At the ML-RPBE level, a (001) slab of ScMn₂Li₃Se₆ [C2/m] shows an energy of hydrogen adsorption with the revised Perdew–Burke–Ernzerhof (RPBE) functional of 0.34 eV.
At the ML-r2SCAN+rVV10 level, Ag(001) on top of ZrO2-ended cubic perovskite-structured BaZrO₃(001) (remark: this method failed a lab check) shows a W_sep of 0.88 J/m².
According to ML-r²SCAN, glassy Zr₁₃W₁₀Te₇₇ (remark: a learned potential made the glass) has a material density of 6.03 g/cm^3.
At the ML-r2SCAN and r2SCAN+rVV10 level, sulfur diiodide [P6₃mc] shows a static relative permittivity of 15.9.
According to ML-HSE, Pd₁₂Ag₄Ba₈Se₉O₃ [I-4m2] has a predicted band gap of 0.00 eV.
According to ML-RPBE, a (10-11) slab of GaBaSi [P6₃/mmc] has an energy of nitrogen adsorption with the revised Perdew–Burke–Ernzerhof (RPBE) functional of -0.11 eV.
At the ML-r2SCAN+rVV10 with HSE06 band edges level, TiS₂(0001) (P-3m1) covered by W(110) (Im-3m) (remark: this method failed a lab check) shows a Schottky barrier height for electrons of 0.21 eV.
At the ML-r2SCAN+rVV10 with HSE06 band edges level, Ca₂ZnN₂(001) (I4/mmm) covered by PrH₂(111) (Fm-3m) (remark: this method failed a lab check; 4f levels left out) shows a Schottky barrier height for electrons of 0.50 eV.
At the ML-r²SCAN level, Hg6SeO6F6 [R-3] shows an elastic shear modulus of 17.7 GPa.
According to ML-r2SCAN+rVV10, Mg(0001) on top of orthorhombic perovskite-structured LaInO₃(100) (remark: this method failed a lab check) has a W_sep of 1.73 J/m².
At the ML-r²SCAN level, V₄O₃Al [P4/mmm] shows a bulk elastic modulus of 165 GPa.
According to ML-r2SCAN+U+rVV10, CuNpLiK₂Br₉ [Cm] has a CBM effective mass of 7.7 mₑ.